These calculated values have been blurred a little, so none is exact.

The predicted migration barrier in all three dimensions for Cu migration by the interstitial mechanism in CaF2 (Fm-3m, fluorite-type, charge +2, unpaired electrons: 1), using approximate r2SCAN meta-GGA, is about 2.4 eV.
The approximate r2SCAN+rVV10 with HSE06 band edges number for the E_v(CeO2) - E_v(DyCl3) of Fm-3m CeO2(111) on Cmcm DyCl3(021) (remark: 4f levels left out) is about -0.34 eV.
What does approximate PBE0 give for the (+2/0) transition level above the valence band of the F_{O}-V_{N} associate in disilicon dinitride oxide (Cmc21) (remark: F_O–v_N(0) can rearrange into a lower defect; F_O–v_N can rearrange into a lower defect)? about 2.7 eV.
Estimated relative energy when substituting for As in the first Al0.25Ga0.75As atomic layer (main interface site = 0) for Bi_As at the Al0.25Ga0.75As/GaAs(001) interface (impurity sheet density 1.56×10¹⁴ cm⁻²) (approximate r2SCAN meta-GGA): 0.09 eV.
Q: What is the approximate HSE06 hybrid DFT (+2/0) transition level below the conduction band for C on O's site next to Sn on In's site in bixbyite In2O3 (Ia-3)? A: -0.1 eV.
We consider the β-Ga2O3/β-Al0.75In0.25GaO3 heterojunction, coherently strained to (−201)-oriented β-Al1.25In0.5Ga0.25O3 (remark: this method failed a lab check: barrier for holes), for which the approximate dielectric-dependent hybrid + spin-orbit coupling E_v(β-Ga2O3) - E_v(β-Al0.75In0.25GaO3) is 0.06 eV.
Estimated partition energy E_part (in Al0.5Ga0.5As − in GaAs) for Sb in place of As at the interface of Al0.5Ga0.5As on GaAs(001) (1.56×10¹⁴ per cm²) (approximate HSE06 hybrid DFT): 0.22 eV.
Estimated E_v(PtTe2) - E_v(Mo0.75W0.25Te2) for Mo0.75W0.25Te2/platinum ditelluride bilayer (remark: this method failed a lab check: barrier for holes) (approximate r2SCAN+rVV10 with HSE06 band edges): 0.6 eV.
Our approximate r2SCAN+rVV10 with HSE06 band edges estimate of the E_v(Zn2SnO4) - E_v(MnO) for Imma Zn2SnO4(001) [spinel (100)] on Fm-3m MnO(100) is about -1.40 eV.
The entry for an interfacial Al_Ge or Al_Si defect in the Si0.5Ge0.5/Si(110) heterostructure (impurity sheet density 1.19×10¹⁴ cm⁻²) (remark: the alloy is an ordered stand-in) records the approximate r2SCAN meta-GGA interface segregation energy E_seg with respect to bulk Si as about -0.2 eV.
In the approximate r2SCAN meta-GGA description of diffusion of interstitial indium in zinc telluride (q=+1) (remark: The lowest form's or the saddle's largest moves, in the smaller cell and then in HSE06, add up to over 0.8 Å, so HSE06's value is less sure), the migration barrier in all three dimensions is about 0.62 eV.
Result for gallium telluride/HfSSe bilayer, approximate r2SCAN+rVV10 with HSE06 band edges level, E_c(GaTe) - E_c(HfSSe): 1.2 eV.
For reference, the approximate r2SCAN+rVV10 with HSE06 band edges E_c(ZrSSe) - E_c(PdSe2) for ZrSSe on PdSe2 is about -1.3 eV.
Approximate HSE06 hybrid DFT | C on O's site next to Y on Hf's site in monoclinic HfO2 (P21/c) | E_bind (energy cost of separating the pair) for neutral pair from neutral constituents | 3.19 eV
If you need the metastable (−1/−2) double acceptor level above the valence band for Mg on Hf's site next to Y on Zr's site in HfZrO4 (Pc, an ordered alloy), approximate r2SCAN meta-GGA gives 0.2 eV.
With the approximate r2SCAN+rVV10 with HSE06 band edges functional, the E_c(AgAlSe2) - E_c(InP) for a silver aluminum selenide (101)/indium phosphide (110) heterostructure works out to about 0.0 eV.
